interface between crystalline TaYN2 and a-HfO2, with 2 interfacial O atoms per nm² / ML-r²SCAN (remark: a learned potential made the glass) / rigid work of separation: 3.56 J/m2
Ru7In4Al (C2/m) / ML-r²SCAN / Drude plasma frequency: 3.11 eV
Sb(0001) on a MgO(001) (rock salt type) substrate / ML-r²SCAN+rVV10 with HSE06 band edges / n-type barrier height: 4.48 eV
junction between Al0.25Ga0.75P0.1875Sb0.8125 and GaAs1−xSbx (x = 0.75), coherently strained to (001)-oriented GaSb / ML-HSE06+SOC (remark: this method failed a lab check) / valence-band edge of Al0.25Ga0.75P0.1875Sb0.8125 above that of GaAs0.25Sb0.75: -0.12 eV